{"formula": "Tl3AlSe3", "sg": "P21/c", "case": "(10-2) surface, from the bulk band edges", "xc": "ML-DFT-HSE06", "valence band maximum below the vacuum level [eV]": 4.83}
{"formula": "LiAg7Br7Cl", "sg": "Cmcm", "case": "(001) surface, from the bulk band edges", "xc": "ML-r2SCAN+rVV10", "valence band maximum below the vacuum level [eV]": 6.29}
{"formula": "PSe3TeY(010)", "sg": "P-1", "case": "from the bulk band edges", "xc": "ML-DFT-HSE06", "valence band maximum below the vacuum level [eV]": 6.10}
{"formula": "BaO3Sr2(001)", "sg": "Immm", "case": "from the bulk band edges", "xc": "ML-DFT-r2SCAN", "valence band maximum below the vacuum level [eV]": 3.46}